| crystal | symmetry | functional | mean of the two principal surface stresses (tension positive) [N/m] |
|---|---|---|---|
| monoclinic IrInS(100) | P2_1/c, no. 14 | ML-DFT-r2SCAN | 0.50 |